Machine-learning estimates, not calculations

Compound & Functional & Remark & Result \\
\hline
dicobalt boride (110)/lithium selenide (111) interface & surrogate r²SCAN+rVV10 & this method failed a lab check: work of separation & separation work 1.7 J/m^2 \\
Fm-3m TiN(100) on R-3 CaSnF6(11-20) & surrogate r²SCAN+rVV10 & this method failed a lab check: work of separation & separation work 0.9 J/m^2 \\
platinum diselenide (0001)/GST124(0001) interface & surrogate r²SCAN+rVV10 & this method failed a lab check: work of separation & separation work 0.3 J/m^2 \\
chromium(110) in contact with zinc fluoride (110) & surrogate r²SCAN+rVV10 & this method failed a lab check: a work of adhesion's change between two substrates & ideal work of separation (W_sep) 1.2 J/m^2 \\
titanium hydride (101)/zirconium(10-10) interface & surrogate r²SCAN+rVV10 & - & separation work 3 J/m^2 \\
sodium bromide (100)/dicalcium silicide (100) interface & surrogate r²SCAN+rVV10 & - & separation work 0.4 J/m^2 \\
Nb3Au(110)/gold(111) interface & surrogate r²SCAN+rVV10 & - & separation work 3.9 J/m^2 \\
dihafnium silicide (211)/thorium monophosphide (100) interface & surrogate r²SCAN+rVV10 & - & separation work 2.2 J/m^2 \\
Fm-3m Au(100) on P63mc KSnAs(10-10) & surrogate r²SCAN+rVV10 & this method failed a lab check: work of separation & separation work 1.2 J/m^2 \\
holmium monotelluride (100)/tantalum nitride (10-10) [P-62m] interface & surrogate r²SCAN+rVV10 & - & separation work 2.5 J/m^2 \\
dinickel boride (211)/NdZn(100) interface & surrogate r²SCAN+rVV10 & - & separation work 3.5 J/m^2 \\
CuZn(110) in contact with sodium oxide (110) & surrogate r²SCAN+rVV10 & this method failed a lab check: a work of adhesion's change between two substrates & ideal work of separation (W_sep) 1.4 J/m^2 \\
Ir(001) on CoSi(110) (FeSi structure) & surrogate r²SCAN+rVV10 & this method has passed no lab check, and failed one on pairs that react & ideal work of separation (W_sep) 4.5 J/m^2 \\
R-3m Y2C(10-14) on Pm-3m TbMg(100) & surrogate r²SCAN+rVV10 & - & separation work 2.1 J/m^2 \\
lead(111)/platinum disulfide (0001) interface & surrogate r²SCAN+rVV10 & this method failed a lab check: work of separation & separation work 0.7 J/m^2 \\
Ta6S(100)/YNi2(100) interface & surrogate r²SCAN+rVV10 & - & separation work 3.3 J/m^2 \\
germanium(100)/magnesium sulfide (100) interface & surrogate r²SCAN+rVV10 & - & separation work 0.5 J/m^2 \\
Ca4Bi2O(001)/Li2PdO2(001) interface & surrogate r²SCAN+rVV10 & - & separation work 0.7 J/m^2 \\
hexagonal cobalt(10-11)/lutetium niobate (110) interface & surrogate r²SCAN+rVV10 & this method failed a lab check: work of separation & separation work 1.2 J/m^2 \\
platinum(110)/titanium(10-10) interface & surrogate r²SCAN+rVV10 & - & separation work 6.7 J/m^2 \\
dihafnium sulfide (10-12)/titanium nitride (100) interface & surrogate r²SCAN+rVV10 & - & separation work 2.2 J/m^2 \\
scandium monosulfide (100)/Sr3SiO(010) interface & surrogate r²SCAN+rVV10 & this method failed a lab check: work of separation & separation work 0.9 J/m^2 \\
magnesium germanium phosphide (001)/MgRh2O4(100) interface & surrogate r²SCAN+rVV10 & - & separation work 3.5 J/m^2 \\
V3Ge(100)/neodymium oxysulfide (0001) interface & surrogate r²SCAN+rVV10 & this method failed a lab check: work of separation & separation work 1.7 J/m^2 \\